Machine-learning estimates, not calculations

With ML-estimated r²SCAN, we obtain for vacancy-assisted diffusion of substitutional La on Ti sites in TiN [Fm-3m] (rock-salt) a migration barrier of 4.38 eV.
With ML-predicted r²SCAN, we obtain for I hopping between interstitial positions in WS2 [P63/mmc] (bulk 2H, +1 charge state) a migration barrier of 0.89 eV.
Calculations on vacancy-assisted diffusion of substitutional Ba on Rh sites in Rh [Fm-3m] (fcc) with estimated r²SCAN yield a migration barrier of 2.31 eV.
Calculations on Ga hopping between interstitial positions in BeO [P63mc] (wurtzite, neutral) with ML-predicted HSE yield a migration barrier of 1.04 eV.
Calculations on vacancy-assisted diffusion of substitutional Zn on Au sites in Au [Fm-3m] (fcc) with ML-estimated r²SCAN yield a migration barrier of 0.52 eV.
Calculations on Ta hopping between interstitial positions in ZnTe [F-43m] (zinc-blende, -1 charge state) with estimated r²SCAN yield a migration barrier of 1.44 eV.
With ML-HSE, we obtain for Ge hopping between interstitial positions in Sc2O3 [Ia-3] (bixbyite, -2 charge state) a migration barrier of 1.62 eV.
With surrogate r²SCAN, we obtain for vacancy-assisted diffusion of substitutional Na on Co sites in CoSi2 [Fm-3m] (fluorite-type) a migration barrier of 2.84 eV.
With ML-predicted r²SCAN, we obtain for N hopping between interstitial positions in Y2O3 [Ia-3] (bixbyite, +3 charge state) a migration barrier of 1.34 eV.
Calculations on Ta hopping between interstitial positions in GaP [F-43m] (zinc-blende, +1 charge state) with ML-estimated r²SCAN yield a migration barrier of 1.64 eV.
With estimated r²SCAN, we obtain for vacancy-assisted diffusion of substitutional Sr on Zn sites in ZnO [P63mc] (wurtzite, -2 charge state) a migration barrier of 1.44 eV.
Calculations on vacancy-assisted diffusion of substitutional La on B sites in BAs [F-43m] (zinc-blende, +3 charge state) with ML-predicted HSE yield a migration barrier of 4.25 eV.
Calculations on Ca migration by the vacancy mechanism in NiSi [Pnma] (orthorhombic, on Si's site, paired with a vacancy of Si) with ML-r²SCAN yield a migration barrier of 2.08 eV.
With ML-r²SCAN, we obtain for vanadium hopping between interstitial positions in C [Fd-3m] (diamond-cubic, -1 charge state) a migration barrier of 3.12 eV.
Calculations on S hopping between interstitial positions in YF3 [Pnma] (orthorhombic, +2 charge state) with ML-estimated r²SCAN yield a migration barrier of 1.26 eV.
Calculations on Mn hopping between interstitial positions in GaN [P63mc] (wurtzite, neutral) with estimated HSE yield a migration barrier of 0.92 eV.
With ML-HSE, we obtain for Se migration by the vacancy mechanism in AlAs [F-43m] (zinc-blende, on As's site, paired with a vacancy of As, charge +2) a migration barrier of 2.57 eV.
Calculations on vacancy-assisted diffusion of substitutional Sn on C sites in SiC [F-43m] (3C, neutral) with estimated r²SCAN yield a migration barrier of 6.29 eV.
With ML-r²SCAN, we obtain for Re hopping between interstitial positions in BN [F-43m] (zinc-blende, +1 charge state) a migration barrier of 2.25 eV.
With ML-predicted r²SCAN, we obtain for Nb hopping between interstitial positions in MgO [Fm-3m] (rock-salt, +2 charge state) a migration barrier of 1.44 eV.
With surrogate r²SCAN, we obtain for C migration by the interstitial mechanism in GeO2 [P42/mnm] (rutile, charge +4) a migration barrier of 1.33 eV.
Calculations on La migration by the interstitial mechanism in ZnSe [F-43m] (zinc-blende, charge +3) with ML-r²SCAN yield a migration barrier of 1.33 eV.
Calculations on Bi migration by the interstitial mechanism in Si2N2O [Cmc21] (orthorhombic, charge -1) with ML-r²SCAN yield a migration barrier of 1 eV.
Calculations on F migration by the vacancy mechanism in Ir [Fm-3m] (fcc, on Ir's site, paired with a vacancy of Ir) with ML-r²SCAN yield a migration barrier of 1.52 eV.
Calculations on S hopping between interstitial positions in CaF2 [Fm-3m] (fluorite-type, neutral) with ML-predicted HSE yield a migration barrier of 0.83 eV.
With ML-predicted r²SCAN, we obtain for vacancy-assisted diffusion of substitutional Mn on C sites in TaC [Fm-3m] (rock-salt) a migration barrier of 4.31 eV.
Calculations on Mn hopping between interstitial positions in TiO2 [I41/amd] (anatase, +1 charge state) with ML-estimated r²SCAN yield a migration barrier of 0.96 eV.
Calculations on Mo hopping between interstitial positions in In2O3 [Ia-3] (bixbyite, +4 charge state) with surrogate HSE yield a migration barrier of 1.65 eV.
With ML-HSE, we obtain for vanadium hopping between interstitial positions in Ge [Fd-3m] (diamond-cubic, +3 charge state) a migration barrier of 1.23 eV.
Calculations on Ni migration by the vacancy mechanism in HfO2 [P21/c] (monoclinic, on Hf's site, paired with a vacancy of Hf, charge +2) with surrogate r²SCAN yield a migration barrier of 3.01 eV.
With ML-estimated HSE, we obtain for Sn migration by the interstitial mechanism in Al2O3 [C2/m] (θ-phase, charge +2) a migration barrier of 1.23 eV.
With surrogate r²SCAN, we obtain for vacancy-assisted diffusion of substitutional P on Ta sites in TaN [P-6m2] (WC-type) a migration barrier of 3.61 eV.